Estimated by a model fitted to DFT

| Crystal | Symmetry | System | Theory | Remark | Result |
|---|---|---|---|---|---|
| hexagonal La2O3 | - | F at an O site paired with substitutional Ga on the La sublattice | estimated HSE06 | - | binding energy (positive if they attract) (F_O(0) + Ga_La(-2) → F_O–Ga_La(-2)) 0.45 eV |
| monoclinic ZrO2 | - | single C atom replacing Zr as a nearest neighbour of a single Ba atom replacing Zr | surrogate HSE06 | - | binding energy of the neutral pair 2.19 eV |
| bixbyite Sc2O3 | - | Be_Sc substitutional defect adjacent to a single Na interstitial | ML-predicted HSE06 | - | binding energy associated with Be_Sc(+1) + Na_i(+1) → Be_Sc–Na_i(+2) 0.56 eV |
| cubic BN | - | complex of Ge on the B sublattice and C substituting for N at nearest-neighbour separation | ML-HSE06 | - | binding energy associated with C_N(-1) + Ge_B(+1) → C_N–Ge_B(0) 1.26 eV |
| crystalline InGaZnO4, with Ga and Zn ordered in rows | - | Na on Ga's site next to Nb on Zn's site | ML-HSE06 | - | equilibrium binding energy at the conduction band's bottom 1.14 eV |
| α-quartz SiO2 | P3221 | complex of Zn on the Si site and Zn at a Si site | ML-estimated HSE06 | shallow levels aren't counted | location of ε(-1/-2) above the valence band edge 3.03 eV |
| CdTe | F-43m | +3 state of Bi atom at an interstitial site, zinc-blende | ML-predicted HSE06 | - | migration energy 1.16 eV |
| zinc-blende GaAs | F-43m | complex of a Cd_Ga substitution and Se substituting for As | ML-estimated HSE06 | - | complex binding energy with E_F at mid-gap 0.56 eV |
| germanium | - | nearest-neighbour pair of substitutional Au on the Ge site and the In_Ge substitutional defect | estimated HSE06 | - | fixed-charge binding energy for Au_Ge(-1) + In_Ge(-1) → Au_Ge–In_Ge(-2) 0.36 eV |
| wurtzite ZnO | P63mc | Te occupying one O site next to the C-on-Zn substitution | ML-HSE06 | shallow levels aren't counted | ε(+2/0) referenced to the valence band edge 2.16 eV |
| InP | - | +4 state of interstitially diffusing W, zinc-blende | ML-predicted r2SCAN | - | migration barrier 1.85 eV |
| cubic CaF2 | - | Ag_Ca-Nb_Ca complex | surrogate HSE06 | - | binding energy of the pair in charge state +1 1 eV |